Estimates, from a fitted model

Columns: ML-estimated average volume per atom [Å³]; ML-estimated highest optical mode frequency [THz]
Li4Ti5H7O, 9.23, 40.5
O3CdPd2, 12.20, 17.7
CuNaO6WY, 11.95, 26.4
Ca2Pt12P7 [P-6], 16.03, 12.4
AgSnAs2O7F, 13.67, 29.7
I2Na2GeO4, 20.6, 25.3
TlSi2Br2O, 26.7, 27.4
SrRh3, 17.93, 7.07
Ge4Ce2H7Co5O14, 11.19, 59.4
HgSbClO2, 18.80, 19.3
Y2Tc3WO12 [Pnma], 11.84, 25.2
YbCu3Ru2O9, 10.54, 20.3
IrC5Se2N4H6Cl [P2_1/c], 14.23, 98.4
MgCrW2O9, 12.09, 29.1
K11Sb5Cd2, 41.9, 6.14
Tm4Mn2InGe4, 20.0, 7.63